Estimated by a model fitted to DFT

4H-silicon carbide, Fe–B defect pair (Fe<sub>i</sub>–B<sub>C</sub>)
functional: ML-estimated HSE06 hybrid DFT
binding energy (positive if they attract) (B_C(0) + Fe_i(+1) → B_C–Fe_i(+1)): 1.71 eV